Learned estimates of DFT results for materials that may not exist (not calculations):

| crystal | space group | system | functional | remark | result |
|---|---|---|---|---|---|
| orthorhombic SrHfO3(001) on orthorhombic MoO3(100) | - | - | ML-r²SCAN+rVV10 with HSE06 band edges | - | valence offset (film less substrate) 1.78 eV |
| orthorhombic Li4InGa4CuTe6Se4 | Ibca | V_Li defect | ML-r²SCAN+rVV10 with HSE06 band edges | further charges may be stable | transition level above valence band (0/-1) 0.30 eV |
| hexagonal Gd3YO6 | P63/mmc | - | ML-r²SCAN | - | shear modulus 54 GPa |
| CoHgGeS2O2 | P-3 | - | ML-HSE | - | estimated band gap 2.11 eV |
| hexagonal WRu3 | P-6m2 | interchange of one Ru atom and one W atom, charge: 0 | ML-r²SCAN | - | energy to exchange two nearby atoms -0.50 eV |
| rhombohedral Ti2Be17(0001) surface | R-3m | - | ML-RPBE | - | adsorption energy of H by RPBE -0.81 eV |
| monoclinic Sc2SiTe4(100) surface | C2/m | - | ML-r²SCAN+rVV10 | - | ionization energy 4.99 eV |
| monoclinic FeZrF7(010) surface | P21/c | from the bulk band edges | ML-r²SCAN+U | - | ionization energy 10.91 eV |